film of amorphous La0.8Al0.2O1.5 on ML WSe2
functional: ML-r²SCAN with hybrid band edges
remark: a learned potential made the glass; this method failed a lab check
conduction band discontinuity (La0.8Al0.2O1.5 relative to WSe2): 3.03 eV

monoclinic SnSr2C4N4 in C2/c
functional: ML-DFT-r2SCAN
static dielectric constant: 10.3